Read every value below as a machine-learned estimate of what the stated method would give, not as a calculation or measurement. Some random noise has been added.

With the surrogate r2SCAN functional, the dopant segregation energy (positive if the dopant prefers the semiconductor interior to every interface site) for one N atom in an interstitial position sitting between the PtGa2 film and the Si(111) surface (remark: an idealized interface) works out to about -0.8 eV.
For PtGe2 on Si(001) with interstitial Pt at the interface (remark: an idealized interface), the segregation energy (negative when the best interface site is more stable than a site inside the semiconductor) expected from surrogate r2SCAN is -1.6 eV.
For a system consisting of the Pt_i defect sitting between the Pb (fcc) film and the Si(110) surface (remark: an idealized interface), the surrogate r2SCAN bulk-to-interface transfer energy (dopant energy at the best interface site minus that in the semiconductor) is -2.6 eV.
The entry for the Li interstitial placed at the SrSi-on-Ge(001) interface (remark: an idealized interface) records the surrogate r2SCAN segregation energy (final minus initial energy as the dopant leaves the semiconductor interior for the best interface site) as -0.8 eV.
The best-site segregation energy (interface minus semiconductor interior) that surrogate r2SCAN assigns to substitutional Se at the interface of Si3Ge(001) with an overlayer of amorphous Ta0.8B0.2O2.3 (remark: an idealized interface; a learned potential made the glass) is -1.1 eV.
Note that the surrogate r2SCAN bulk-to-interface segregation energy for substitutional C at the interface that Ge(110) forms with ZrSi2 (remark: an idealized interface) is -1.2 eV.
Surrogate r2SCAN | ErAs on Ge(110) with S substituting for Ge at the interface (remark: an idealized interface) | bulk-to-interface transfer energy (dopant energy at the best interface site minus that in the semiconductor) | about -4.4 eV
The predicted segregation energy (minimum dopant energy over interface sites minus its energy within the semiconductor) for an interstitial C atom at the buried interface of PtGe-covered Si(001) (remark: an idealized interface), using surrogate r2SCAN, is about -2.3 eV.
As for a substitutional Ga atom at the junction of CuTe and Si(001) (remark: an idealized interface), the bulk-to-interface segregation energy with surrogate r2SCAN comes out at -0.9 eV.
Note that the surrogate r2SCAN interfacial segregation energy (energy at the preferred interface site, taking the semiconductor interior as zero) for the Nb_i defect at the buried interface of amorphous Al0.5Ca0.5O0.91N0.23-covered Si3Ge(001) (remark: an idealized interface; a learned potential made the glass) is about 0.0 eV.
